Machine-learning estimates for possibly hypothetical materials.

Formula & Symmetry & System & Theory & Migration energy ΔE$_{m}$ [eV] \\
\hline
LaYC$_{3}$ & I2$_{1}$3, #199 & Y vacancy hopping, path: the easiest & ML-r2SCAN on a learned potential's paths & 1.53 \\